Machine-learning estimates, not calculations

{"compound": "monoclinic hafnia", "system": "titanium replacing hafnium neighboring interstitial hydrogen", "method": "ML-predicted HSE06 hybrid DFT", "binding energy of the complex for Ti_Hf⁻² + Hᵢ⁻¹ -> (Ti_Hf-Hᵢ)⁻³ (positive = bound) [eV]": -0.36}
{"compound": "alpha-quartz SiO2", "space_group": "P3221", "system": "Al on Si's site next to Na on Si's site", "method": "surrogate HSE06 hybrid DFT", "remark": "shallow levels aren't counted", "transition level ε(−3/−2) measured from the VBM [eV]": 4.38}